Estimated by a model fitted to DFT

With ML-predicted hybrid DFT (HSE06), we obtain for Li_{i}-O_{N} in wurtzite AlN an Eb (positive means attraction) for O_{N}⁺¹ + Li_{i}⁺¹ -> (O_{N}–Li_{i})⁺² of -0.7 eV.
With ML-estimated hybrid DFT (HSE06), we obtain for Sr_{Hf}-Re_{Zr} in ZrHfO4 (space group Pc) (ordered alloy structure) (remark: shallow levels aren't counted) a (-5/-4) defect level above the top of the valence band of 5.4 eV.
With ML-predicted hybrid DFT (HSE06), we obtain for S_{C}-Cl_{C} in C (space group Fd-3m) an Eb (positive means attraction) for Cl_{C}⁻² + S_{C}⁰ -> (Cl_{C}–S_{C})⁻² of 4.99 eV.
Calculations on W_{In}-Hf_{Ga} in ZnGaInO4 (space group P2/m) (ordered alloy structure) with ML-predicted hybrid DFT (HSE06) (remark: shallow levels aren't counted) yield a (+2/+3) defect level above the top of the valence band of 2.32 eV.
Calculations on Na_{Zr}-Hf_{Zr} in baddeleyite (ZrO2) with ML-predicted hybrid DFT (HSE06) yield an Eb (positive means attraction) for Hf_{Zr}⁰ + Na_{Zr}⁺¹ -> (Hf_{Zr}–Na_{Zr})⁺¹ of -0.06 eV.
With ML-hybrid DFT (HSE06), we obtain for Sb_{B}-C_{B} in c-BN an Eb (positive means attraction) for C_{B}⁺¹ + Sb_{B}⁰ -> (C_{B}–Sb_{B})⁺¹ of 0.77 eV.
Calculations on Re_{Al}-Ga_{Al} in α-Al2O3 (space group R-3c) with surrogate hybrid DFT (HSE06) (remark: shallow levels aren't counted) yield a (-3/-2) defect level above the top of the valence band of 7.9 eV.
With ML-estimated hybrid DFT (HSE06), we obtain for Fe_{i}-Se_{Si} in diamond cubic Si (space group Fd-3m) an Eb (positive means attraction) for Se_{Si}⁺¹ + Fe_{i}⁰ -> (Se_{Si}–Fe_{i})⁺¹ of 0.43 eV.
With ML-predicted DFT (r2SCAN), we obtain for Ta_{i} migration in zinc-blende ZnS (3+ charge state) a migration barrier of 1.27 eV.
With ML-predicted hybrid DFT (HSE06), we obtain for Ga_{C}-C_{Si} in beta-SiC an Eb (positive means attraction) for neutral defects of 1.95 eV.
With ML-hybrid DFT (HSE06), we obtain for Ti_{Mo}-Si_{Mo} in 2H-MoS2 (space group P63/mmc) an Eb (positive means attraction) for Si_{Mo}⁻¹ + Ti_{Mo}⁻² -> (Si_{Mo}–Ti_{Mo})⁻³ of -0.56 eV.
With surrogate hybrid DFT (HSE06), we obtain for Mg on Y's site next to Si on Y's site in cubic Y2O3 (space group Ia-3) an Eb (positive means attraction) for Mg_{Y}⁰ + Si_{Y}⁺¹ -> (Mg_{Y}–Si_{Y})⁺¹ of 0.8 eV.
With ML-estimated hybrid DFT (HSE06), we obtain for v_{Sr}-Te_{O} in tetragonal TiSrO3 (remark: shallow levels aren't counted) a (0/+2) defect level above the top of the valence band of 1.26 eV.
Calculations on Ge_{Ti}-Al_{Ti} in rutile TiO2 with surrogate hybrid DFT (HSE06) (remark: shallow levels aren't counted) yield a (-1/+1) defect level below the bottom of the conduction band of 3.01 eV.
Calculations on the Zr–vacancy pair moving on the Al sublattice in zinc-blende AlAs (2- charge state) with ML-hybrid DFT (HSE06) yield a migration barrier of 2 eV.
With ML-DFT (r2SCAN), we obtain for the Mn–vacancy pair moving on the Si sublattice in fluorite-type CoSi2 a migration barrier of 1.84 eV.